Estimates for ideal, clean interfaces

| compound | theory | remark | work of separation [J/m²] |
|---|---|---|---|
| HfO2(−111) (baddeleyite type) with a Ce(111) overlayer | estimated r²SCAN+rVV10 | this method failed a lab check: a work of adhesion's change between two substrates | 1.9 |
| LaZn(111) (Pm-3m)/VIr3(111) (Pm-3m) interface | estimated r²SCAN+rVV10 | - | 3.5 |
| FeSi2(010) (Cmce)/YCrO3(110) (Pnma) interface | estimated r²SCAN+rVV10 | - | 1.8 |
| HfTe5(010) (Cmcm)/TaN(10-10) (P-62m) interface | estimated r²SCAN+rVV10 | - | 1.4 |